Machine-learning estimates, not calculations

monoclinic zirconium dioxide [P2₁/c], diffusion of interstitial Pt, charge state +1 by ML-hybrid DFT (HSE06) => migration barrier 2.77 eV
wurtzite gallium(III) nitride [P6₃mc], Liᵢ–Beᵢ complex by ML-hybrid DFT (HSE06) => binding energy of the complex ((Beᵢ–Liᵢ)³⁺ from Beᵢ²⁺ + Liᵢ⁺, isolated defects minus complex) -0.76 eV
HfO2 [Pca21], W on Hf's site next to interstitial C by ML-estimated hybrid DFT (HSE06) => binding energy of the complex ((W_Hf–Cᵢ)⁻ from W_Hf⁰ + Cᵢ⁻, isolated defects minus complex) 1.53 eV
zinc-blende gallium antimonide [F4̄3m], diffusion of interstitial Be, charge state +2 by ML-estimated hybrid DFT (HSE06) => migration barrier 0.45 eV
h-boron nitride, Coᵢ–Mg_B complex by ML-hybrid DFT (HSE06) => binding energy of the complex (neutral defects, isolated defects minus complex) 4.85 eV
4H-SiC [P63mc], Zn on Si's site next to interstitial C by surrogate hybrid DFT (HSE06) (remark: shallow levels aren't counted) => charge-state transition level (2+/+) under the CBM 2.73 eV
cubic ceric oxide, defect pair of Ce-site Cu and Ce-site Fe by ML-predicted hybrid DFT (HSE06) => binding energy of the complex ((Cu_Ce–Fe_Ce)⁺ from Cu_Ce⁰ + Fe_Ce⁺, isolated defects minus complex) 0.65 eV
bixbyite indium(III) oxide, Ta_In–F_O complex by surrogate hybrid DFT (HSE06) => binding energy of the complex (Fermi level in the middle of the gap, isolated defects minus complex) -0.84 eV
diamond cubic silicon [Fd3̄m], Nᵢ–Ti_Si complex by ML-estimated hybrid DFT (HSE06) => binding energy of the complex ((Ti_Si–Nᵢ)⁰ from Ti_Si⁰ + Nᵢ⁰, isolated defects minus complex) 0.7 eV
HfZrO4 [Pc], Cu migration by the interstitial mechanism, ordered ferroelectric, charge +1 by ML-DFT (r2SCAN) => migration barrier 1.22 eV
rhombohedral perovskite LAO, Sc_La–Na_Al complex by ML-estimated hybrid DFT (HSE06) => binding energy of the complex (Fermi level in the middle of the gap, isolated defects minus complex) 0.36 eV
2H-MoS2 [P63/mmc], Ag on Mo's site next to a vacancy of S by ML-estimated hybrid DFT (HSE06) => binding energy of the complex (neutral defects, isolated defects minus complex) 1.55 eV
ZrN [Fm-3m], Li migration by the vacancy mechanism, rock-salt, on N's site, paired with a vacancy of N by ML-DFT (r2SCAN) => migration barrier 3.37 eV
zinc-blende indium(III) phosphide [F4̄3m], Naᵢ–Hᵢ complex by ML-estimated hybrid DFT (HSE06) => binding energy of the complex ((Hᵢ–Naᵢ)²⁺ from Hᵢ⁺ + Naᵢ⁺, isolated defects minus complex) -0.22 eV
alpha-aluminum oxide, Beᵢ–Ge_Al complex by estimated hybrid DFT (HSE06) (remark: shallow levels aren't counted) => charge-state transition level (-/3-) referenced to the VBM 7.65 eV
monoclinic gallium(III) oxide, P_O–Al_Ga complex by ML-estimated hybrid DFT (HSE06) => binding energy of the complex (Fermi level in the middle of the gap, isolated defects minus complex) -0.16 eV
sphalerite zinc telluride, Ti_Zn–Ca_Zn complex by estimated hybrid DFT (HSE06) => binding energy of the complex ((Ca_Zn–Ti_Zn)⁺ from Ca_Zn⁰ + Ti_Zn⁺, isolated defects minus complex) 0.12 eV
IGZO (InGaZnO₄) [P2/m], Y_Ga–W_In complex, an ordered alloy by surrogate hybrid DFT (HSE06) => binding energy of the complex (Fermi level at the valence band maximum, isolated defects minus complex) 0.08 eV
2H-tungsten diselenide, V_Se–K_W complex by ML-hybrid DFT (HSE06) (remark: shallow levels aren't counted) => charge-state transition level (2-/3-) referenced to the VBM 1.36 eV
rock-salt magnesia, Nᵢ–As_Mg complex by ML-estimated hybrid DFT (HSE06) => binding energy of the complex ((As_Mg–Nᵢ)²⁻ from As_Mg⁻ + Nᵢ⁻, isolated defects minus complex) 0.73 eV
rutile titania [P4₂/mnm], Clᵢ–C_O complex by surrogate hybrid DFT (HSE06) => binding energy of the complex ((C_O–Clᵢ)⁺ from C_O⁺ + Clᵢ⁰, isolated defects minus complex) 0.92 eV
C [Fd-3m], Cu migration by the interstitial mechanism, diamond-cubic, charge +2 by surrogate DFT (r2SCAN) => migration barrier 0.6 eV
alpha-quartz silicon dioxide, S_O–Li_Si complex by ML-estimated hybrid DFT (HSE06) (remark: shallow levels aren't counted) => charge-state transition level (-/3-) referenced to the VBM 5.47 eV
alpha-quartz GeO2 [P3121], Si on O's site next to Y on Ge's site by ML-predicted hybrid DFT (HSE06) => binding energy of the complex (neutral defects, isolated defects minus complex) 2.77 eV